{"formula": "InAsP (P content 50%)/Al₀.₅₆₂₅Ga₀.₄₃₇₅As₀.₃₇₅Sb₀.₆₂₅ heterostructure (substrate: GaAs(001))", "xc": "ML-HSE06 with spin–orbit coupling", "remark": "this method failed a lab check", "hole barrier from the first layer into the second [eV]": -0.51}
{"formula": "ZnCdSe (Zn content 18.75%)/Hg₀.₁₂₅Cd₀.₆₈₇₅Mg₀.₁₈₇₅Se heterostructure (substrate: GaSb(001))", "xc": "ML-HSE06 with spin–orbit coupling", "remark": "this method failed a lab check", "hole barrier from the first layer into the second [eV]": 0.08}